Machine-learning estimates for known or invented materials (not calculations).

* Ca₃Mn₂(CN₂)₅ (space group C2/m, #12): ML-r²SCAN+rVV10 bulk modulus B_0 78 GPa
* BaSm₄Si₃O₁₂Se (space group P6̄, #174): ML-DFT (r2SCAN) bulk modulus B_0 116 GPa
* Ir₄SiZn₅ (space group P4/mmm, #123): ML-DFT (r2SCAN) bulk modulus B_0 211 GPa
* TbNd₃B₄Te₁₂ (space group P1̄, #2): ML-DFT (r2SCAN) bulk modulus B_0 24.6 GPa